Properties predicted by machine learning (not calculations):

Formula, Space group, Method, Formation energy [eV per atom]
Ba₄Bi₂C₂CuO₈S₄, #2, ML-r2SCAN meta-GGA, -1.90
CoO₁₂Re₂Sr₄, #166, ML-r2SCAN+rVV10, -2.55
C₃Fe₄In₃V₄, #26, ML-GGA-PBEsol, -0.23
AlInNiO₄, #13, ML-r2SCAN+U+rVV10, -2.24
Ba₂BiFe, #225, ML-optB86b-vdW, -0.27
CoGaTaS5, P63mc, ML-r2SCAN+rVV10, -0.79
GaSrTi₁₀, #47, ML-r2SCAN meta-GGA, 0.02
PrFe3Ag2Ge2C, I4/mmm, ML-r2SCAN meta-GGA, -0.13